| Compound | Symmetry | Theory | Bulk elastic modulus [GPa] |
|---|---|---|---|
| RuZr3O8 | #71 | ML-DFT-r2SCAN | 221 |